Properties predicted by machine learning for materials that may not exist (not simulated directly)

| formula | space group | theory | estimated energy gap [eV] |
|---|---|---|---|
| K3Ac3HfS8 | R-3m | ML-r²SCAN+rVV10 | 2.70 |
| Sr3SiO5 | P31m | ML-r2SCAN meta-GGA | 3.34 |
| Mo2BaRb2Se8 | P2_1 | ML-r2SCAN meta-GGA | 1.00 |
| RhAgGa4 | I4/mcm | ML-r2SCAN meta-GGA | 0.00 |
| ScRbCs2H6 | Fm-3m | ML-r2SCAN meta-GGA | 3.27 |
| Ti4Ca3O11 | P2 | ML-r2SCAN meta-GGA | 3.04 |
| MoRb2Br2F4 | I4/mmm | ML-r²SCAN+U+rVV10 | 2.18 |
| Zr2HfMgN4 | P4_2/mmc | ML-r2SCAN meta-GGA | 0.00 |
| SrBAsO5 | P1 | ML-r2SCAN meta-GGA | 4.38 |
| CaLaMo2Ge8 | I-4 | ML-r²SCAN+U | 0.00 |
| Fr2PbGe | I-42d | ML-r2SCAN meta-GGA | 0.76 |
| Li3NiMnBMo2O8 | C222 | ML-r²SCAN+U | 2.50 |